cadmium silicon arsenide (Pna2$_{1}$, #33), H interstitial ($\mathrm{H_{i}}$), in the growth that favours it most by ML-r2SCAN+rVV10 with HSE06 band edges (remark: further charges may be stable) -> formation energy with the Fermi level at midgap 1.70 eV
tin(II) metaphosphate (Pbcn, #60), Sn-site Ni ($\mathrm{Ni_{Sn}}$), in the growth that favours it most by ML-r2SCAN with HSE06 band edges (remark: further charges may be stable) -> formation energy with the Fermi level at midgap 1.20 eV
BiIn$_{2}$GaS$_{6}$ (P2$_{1}$/m, #11), Bi-site Zr ($\mathrm{Zr_{Bi}}$), in the growth that favours it most by ML-r2SCAN+rVV10 with HSE06 band edges (remark: further charges may be stable) -> formation energy with the Fermi level at midgap 0.70 eV
ordered CdSn$_{0.5}$Si$_{0.5}$As$_{2}$ (I$\bar{4}$, #82), Si-site Nb ($\mathrm{Nb_{Si}}$) by an ML model of the study of a defect (r2SCAN+rVV10, against HSE06's band edges) (remark: further charges may be stable) -> E$_{f}$(defect) at E$_{F}$ = (E$_{V}$ + E$_{C}$)/2 for the most favorable chemical potentials 1.81 eV
Rb2Li14Sn3O14 (Immm), Rb vacancy, in the growth that favours it most by ML-r2SCAN with HSE06 band edges (remark: further charges may be stable) -> formation energy with the Fermi level at midgap 0.04 eV
Dy$_{3}$CuSiSe$_{7}$ (P6$_{3}$, #173), vacant Cu site ($\mathrm{Va_{Cu}}$), in the growth that favours it most by ML-r2SCAN with HSE06 band edges (remark: further charges may be stable) -> formation energy with the Fermi level at midgap 0.01 eV
paralaurionite (lead hydroxychloride), O-site S ($\mathrm{S_{O}}$), in the growth that favours it most by ML-r2SCAN+rVV10 with HSE06 band edges (remark: further charges may be stable) -> formation energy with the Fermi level at midgap 1.79 eV
BaWO4 (P21/c), Ca on O's site, in the growth that favours it most by ML-r2SCAN with HSE06 band edges (remark: further charges may be stable) -> formation energy with the Fermi level at midgap 1.41 eV
ordered BeSe$_{0.5}$Te$_{0.5}$ (R3m, #160), antisite Te on the Se sublattice ($\mathrm{Te_{Se}}$), in the growth that favours it most by ML-r2SCAN with HSE06 band edges (remark: further charges may be stable) -> formation energy with the Fermi level at midgap 0.01 eV
Ti3Pb7O20 (Cmmm), Ga on Ti's site, in the growth that favours it most by ML-r2SCAN with HSE06 band edges (remark: further charges may be stable) -> formation energy with the Fermi level at midgap 1.25 eV
BiSbSe$_{4}$ (I4$_{1}$/acd, #142), Ag interstitial ($\mathrm{Ag_{i}}$), in the growth that favours it most by ML-r2SCAN with HSE06 band edges (remark: further charges may be stable) -> formation energy with the Fermi level at midgap 0.05 eV
orthorhombic zinc tantalate, Ta-site Mg ($\mathrm{Mg_{Ta}}$), in the growth that favours it most by ML-r2SCAN with HSE06 band edges (remark: further charges may be stable) -> formation energy with the Fermi level at midgap 1.35 eV